Neither calculated nor measured, every value below is a machine-learned model's estimate of what the named method would find. Some random noise has been added.

The binding energy (neutral defects, energy cost of separating the pair) obtained with surrogate HSE06 for Au on N's site next to B on Si's site in sinoite (Si2N2O) is about 2.9 eV.
Surrogate HSE06 | the Sb_O-S_i associate in alpha-Al2O3 (R-3c, No. 167) | pairing energy (positive means attraction) for neutral defects | 1.79 eV
In the case of Co on Si's site next to interstitial O in zinc-blende SiGe (F-43m, an ordered alloy), the E_bind for neutral defects (energy released on pairing) from surrogate HSE06 is 0.40 eV.
What does surrogate r2SCAN give for the work of adhesion (energy per area to part the interface into relaxed surfaces, leaving the impurity where the energy is lower) of the nickel(001)/O-terminated delafossite-structured PtCoO2(0001) junction incorporating Ti at a dose of 8.3e14 cm^-2 (remark: not checked against measurements)? 2.8 J/m2.
Result for the dopant-decorated vacancy Al3V in Si-I (remark: all defects neutral), surrogate HSE06 level, cumulative binding energy: 3.11 eV.
Note on the lead(001)/MnP-structured nickel monosilicide (111) stack with Cl impurities at 1.2e15 cm⁻² between the layers (remark: not checked against measurements): work of separation (relaxed, with the impurity staying on whichever surface gives the lower energy) with surrogate r2SCAN is 0.4 J/m2.
The value we adopt for the surrogate HSE06 binding energy of the complex for neutral pair from neutral constituents (energy released on pairing) of the (Al$_{i}$–Nb$_{i}$) defect complex in diamond-cubic germanium is 1.8 eV.
If you need the attachment energy (one extra neutral interstitial joining a neutral cluster, positive if bound) for diamond-cubic germanium containing an extra N atom between lattice sites attached to a vacancy whose nearest neighbours include four S, surrogate HSE06 gives 2.0 eV.
Note that the surrogate HSE06 total cluster binding energy for a complex of one vacancy and three Be and one As on adjoining lattice sites in α-germanium (remark: all defects neutral) is about 3.7 eV.
We report the surrogate HSE06 binding energy E_b (energy cost of separating the pair) for neutral defects for Cr on Si's site next to interstitial vanadium in zinc-blende SiGe (F-43m, an ordered alloy) as about 2.4 eV.
Density functional theory with surrogate HSE06 puts the pair binding energy for neutral defects (positive = bound) for the calcium–carbon complex (Ca_Si–C_i) in Si-I at 2.5 eV.
Modelling Ag replacing Ca adjacent to Na in an interstitial position in fluorite CaF2 with surrogate HSE06, one finds that the binding energy (positive if they attract) (between neutral defects) is 7.08 eV.
The relaxed work of adhesion that surrogate r2SCAN assigns to AgMg(110) bonded to indium oxide (110) (bixbyite type) with N at 0.50 monolayer coverage in between (remark: not checked against measurements) is about 1.2 J/m2.
For the (V_Ga + C_i) complex in GaSb, we find the surrogate HSE06 binding energy Eb for neutral pair from neutral constituents (positive means attraction) to be 2.2 eV.
The surrogate HSE06 value of the complex binding energy (neutral pair from neutral constituents, energy released on pairing) for a Bi–Au defect pair (Bi(O)–Au(i)) in alpha-quartz SiO2 is 1.0 eV.
Turning to the first-neighbour pair formed by one As atom in place of a host S atom and one Sb atom in place of a host S atom in 1L-WS2, the surrogate HSE06 pairing energy (isolated neutral defects minus neutral pair, positive if bound) amounts to 0.42 eV.
Method: surrogate HSE06; property: defect-pair binding energy (all species neutral, positive for attraction); structure: Si on the Mo sublattice paired with the Y_Mo substitutional defect at nearest-neighbour distance in 1L-MoSe2; value: about 0.9 eV.
